Estimated by a model fitted to DFT

surrogate HSE06 gives the F_O-Ni_i pair in m-HfO2 a binding energy at E_F = the host's own trapped hole's level of -1.4 eV.
surrogate HSE06 gives a nearest-neighbor pair of a V_Al vacancy and substitutional silver on the aluminum sublattice in alpha-Al2O3 [R-3c] a binding energy for E_F pinned at the conduction band's bottom of -1.59 eV.
ML-predicted HSE06 gives interstitial Cr in the first coordination shell of Ag on the Si sublattice in silicon a binding energy (positive if they attract) (Ag_Si(-2) + Cr_i(+1) → Ag_Si–Cr_i(-1)) of 1.64 eV.